ML estimates (not simulated directly):

Calculations on I4/mmm Na2HgO2(001) on Pm-3m BaSnO3(100) with ML-r2SCAN+rVV10 (remark: this method failed a lab check) yield a W_sep of 1.33 J/m².
Calculations on Im-3m Cs(110) on P-31m Ta2N(10-10) with ML-r2SCAN+rVV10 (remark: this method failed a lab check) yield a W_sep of 0.98 J/m².
Calculations on tetragonal CuAl2(110) covered by fcc Cu(111), fit 2 with ML-r2SCAN+rVV10 (remark: this method failed a lab check) yield a W_sep of 3.14 J/m².
Calculations on rhombohedral TlBiTe2(10-14) covered by monoclinic Zn3Mo2O9(001) with ML-r2SCAN+rVV10 (remark: this method failed a lab check) yield a W_sep of 0.49 J/m².
With ML-r2SCAN+rVV10, we obtain for cubic GaAs(110) covered by SnSe(100) (Pnma) (remark: this method failed a lab check) a W_sep of 0.36 J/m².
With ML-r2SCAN+rVV10, we obtain for I4mm Pb2ZrTiO6(100) [perovskite (110)] on I-42d CuInS2(110) (remark: this method failed a lab check) a W_sep of 1.11 J/m².
With ML-r2SCAN+rVV10, we obtain for tetragonal AlInAs2(100) [zincblende (110)] covered by cubic LiZn(100), fit 2 (remark: this method failed a lab check) a W_sep of 1.29 J/m².
With ML-r2SCAN+rVV10, we obtain for Pna21 BeSiN2(010) on P21/c La2SiO5(10-1) (remark: this method failed a lab check) a W_sep of 1.60 J/m².
With ML-r2SCAN+rVV10, we obtain for tetragonal Ba2PbO4(001) covered by rhombohedral AlF3(01-12) (remark: this method failed a lab check) a W_sep of 0.40 J/m².
Calculations on tetragonal TiAl3(001) covered by hexagonal Ta3AlC2(0001) with ML-r2SCAN+rVV10 (remark: this method failed a lab check) yield a W_sep of 4.79 J/m².
With ML-r2SCAN+rVV10, we obtain for hexagonal Zr5Al3C(10-11) covered by tetragonal TiAl(101), fit 2 (remark: this method failed a lab check) a W_sep of 3.17 J/m².
Calculations on cubic Si(100) covered by tetragonal CdZnTe2(001) [zincblende (100)] with ML-r2SCAN+rVV10 (remark: this method failed a lab check) yield a W_sep of 1.16 J/m².
With ML-r2SCAN+rVV10, we obtain for monoclinic As2Te3(001) covered by hexagonal Pt2Ge(10-10) (remark: this method failed a lab check) a W_sep of 1.46 J/m².
Calculations on P63/mmc YSF(0001) on Fm-3m Pd(110) with ML-r2SCAN+rVV10 (remark: this method failed a lab check) yield a W_sep of 1.22 J/m².
Calculations on tetragonal CuAlS2(110) covered by trigonal BaZnO2(0001) with ML-r2SCAN+rVV10 (remark: this method failed a lab check) yield a W_sep of 1.59 J/m².
Calculations on orthorhombic Nb5B6(010) covered by fcc Rh(110) with ML-r2SCAN+rVV10 (remark: this method failed a lab check) yield a W_sep of 5.87 J/m².
With ML-r2SCAN+rVV10, we obtain for cubic RbCaF3(100) covered by cubic CoAl2O4(100) (remark: this method failed a lab check) a W_sep of 1.51 J/m².
With ML-r2SCAN+rVV10, we obtain for fcc Cu(100) covered by tetragonal Pd4Se(100) (remark: this method failed a lab check) a W_sep of 3.43 J/m².
Calculations on trigonal PtSe2(0001) covered by scheelite CaWO4(001) with ML-r2SCAN+rVV10 (remark: this method failed a lab check) yield a W_sep of 0.34 J/m².
Calculations on monoclinic InTaO4(010) covered by cubic TmAu(110) with ML-r2SCAN+rVV10 (remark: this method failed a lab check) yield a W_sep of 2.53 J/m².
With ML-r2SCAN+rVV10, we obtain for tetragonal NbTe4(110) covered by fcc Pd(111) (remark: this method failed a lab check) a W_sep of 1.84 J/m².
With ML-r2SCAN+rVV10, we obtain for P63/mmc Pm(0001) on Fd-3m C(111) (remark: this method failed a lab check) a W_sep of 5.33 J/m².
Calculations on mullite-type Bi2Al4O9(010) covered by orthorhombic SrSn(010) with ML-r2SCAN+rVV10 (remark: this method failed a lab check) yield a W_sep of 1.06 J/m².
Calculations on paraelectric BaAl2O4(0001) covered by 4H SiC(0001)A with ML-r2SCAN+rVV10 (remark: this method failed a lab check) yield a W_sep of 3.12 J/m².
With ML-r2SCAN+rVV10, we obtain for P63/mmc Hf(10-10) on P4/nmm BiOI(001) (remark: this method failed a lab check) a W_sep of 0.94 J/m².
Calculations on Cm InGa3N4(010) [wurtzite (11-20)] on P21/m ZrSe3(001) with ML-r2SCAN+rVV10 (remark: this method failed a lab check) yield a W_sep of 0.41 J/m².
Calculations on Pm-3m CsCl(100) on I4/mcm Nb5Si3(100) with ML-r2SCAN+rVV10 (remark: this method failed a lab check) yield a W_sep of 0.92 J/m².
With ML-r2SCAN+rVV10, we obtain for hexagonal YCu5(0001) covered by orthorhombic Cu2SnTe3(010) (remark: this method failed a lab check) a W_sep of 1.72 J/m².
With ML-r2SCAN+rVV10, we obtain for fcc Cu(100) covered by monoclinic ZrO2(11-1), fit 3 (remark: this method failed a lab check) a W_sep of 1.28 J/m².
With ML-r2SCAN+rVV10, we obtain for cubic CaSe(100) covered by D88 Ti5Si3(10-10), fit 2 (remark: this method failed a lab check) a W_sep of 1.29 J/m².
Calculations on tetragonal InGaP2(112) [zincblende (110)] covered by Td-WTe2(001) with ML-r2SCAN+rVV10 (remark: this method failed a lab check) yield a W_sep of 0.28 J/m².
With ML-r2SCAN+rVV10, we obtain for cubic GaSb(111)A covered by β-Ba2TiO4(001) (remark: this method failed a lab check) a W_sep of 0.88 J/m².